Surrogate-model predictions

[ML-estimated HSE06] ZnO (zinc oxide), N_{O}–Ga_{O} (remark: shallow levels aren't counted): transition level below conduction band (+2/0) = 0.9 eV
[surrogate HSE06] alpha-Al2O3 (space group R-3c), Li on Al's site next to a vacancy of O: binding energy (positive if they attract) (Li_Al(0) + v_O(+2) → Li_Al–v_O(+2)) = 1.29 eV
[estimated HSE06] monoclinic HfO2 (space group P21/c), Ag on Hf's site next to Ba on Hf's site: binding energy (positive if they attract) (Ag_Hf(-1) + Ba_Hf(-2) → Ag_Hf–Ba_Hf(-3)) = 0.99 eV
[ML-estimated HSE06] CuAu-I ordered InGaAs2 (space group P-4m2), N on As's site next to S on As's site, an ordered alloy: binding energy (positive if they attract) (between neutral defects) = 0.01 eV
[ML-estimated HSE06] anatase (titanium dioxide), pair made of the vanadium interstitial and the copper interstitial (remark: shallow levels aren't counted): transition level above valence band (+1/0) = 3.65 eV
[estimated HSE06] wurtzite beryllium oxide, Te_{O}–Hf_{Be}: binding energy (positive if they attract) (Hf_Be(-2) + Te_O(-2) → Hf_Be–Te_O(-4)) = 1.26 eV
[ML-HSE06] ZnTe (space group F-43m), Ni on Zn's site next to interstitial F (remark: shallow levels aren't counted): transition level above valence band (+1/0) = 0.15 eV
[ML-estimated r2SCAN] diamond-cubic carbon, rhenium hopping between interstitial positions, neutral charge state: migration barrier = 3.47 eV
[ML-predicted HSE06] cubic BAs (space group F-43m), interstitial F next to interstitial O: binding energy (positive if they attract) (Fermi level at mid-gap) = 0.61 eV
[estimated HSE06] cubic yttrium oxide (space group Ia-3), Fe_{i}–Ge_{Y} (remark: shallow levels aren't counted): transition level above valence band (0/-1) = 4.12 eV
[surrogate HSE06] quartz (silica) (space group P3221), Va_{Si}–Sr_{Si} (remark: shallow levels aren't counted): transition level below conduction band (0/-1) = 4.8 eV
[ML-HSE06] β-Ga2O3 (space group C2/m), Cl on O's site next to interstitial Fe: binding energy (positive if they attract) (Cl_O(+1) + Fe_i(+2) → Cl_O–Fe_i(+3)) = -0.84 eV
[surrogate HSE06] AlN (aluminum nitride), Sb_{Al}–As_{N} (remark: shallow levels aren't counted): transition level above valence band (+1/0) = 3.55 eV
[ML-predicted HSE06] GaN (gallium nitride), P_{N}–Mo_{Ga} (remark: shallow levels aren't counted): transition level above valence band (+1/0) = 2.48 eV
[ML-predicted r2SCAN] fluorite-type nickel disilicide, Va_{Si}-mediated Pt_{Si} diffusion: migration barrier = 2.04 eV
[estimated r2SCAN] tetragonal tin monoxide, sulfur hopping between interstitial positions, 2+ charge state: migration barrier = 1.06 eV
[ML-HSE06] hexagonal boron nitride, Cu_{i}–Co_{i}: binding energy (positive if they attract) (Co_i(+2) + Cu_i(+1) → Co_i–Cu_i(+3)) = -1.49 eV
[ML-predicted HSE06] antiferrodistortive strontium titanate, Y_{Sr}–Br_{O}: binding energy (positive if they attract) (Br_O(+3) + Y_Sr(+1) + h⁺ → Br_O–Y_Sr(+5)) = -0.04 eV
[surrogate HSE06] β-silicon nitride, Li_{i}–Na_{Si} (remark: shallow levels aren't counted): transition level above valence band (-1/-2) = 1.87 eV
[surrogate HSE06] HfZrO4 (space group Pc), Be on Zr's site next to Ge on Zr's site, an ordered alloy (remark: shallow levels aren't counted): transition level above valence band (+1/0) = 0.88 eV
[ML-HSE06] Cu2O (cuprous oxide) (space group Pn-3m), Nb_{Cu}–Al_{Cu}: binding energy (positive if they attract) (Fermi level at mid-gap) = -0.14 eV
[ML-predicted HSE06] monoclinic ZrO2 (space group P21/c), In on Zr's site next to Li on Zr's site: binding energy (positive if they attract) (In_Zr(-1) + Li_Zr(0) → In_Zr–Li_Zr(-1)) = 0.58 eV
[estimated HSE06] zincblende zinc sulfide, Re_{Zn}–Cu_{Zn}: binding energy (positive if they attract) (Cu_Zn(0) + Re_Zn(+1) → Cu_Zn–Re_Zn(+1)) = 0.73 eV
[surrogate HSE06] zinc-blende InP (space group F-43m), As on In's site next to Se on P's site: binding energy (positive if they attract) (Fermi level at the conduction band's bottom) = 0.59 eV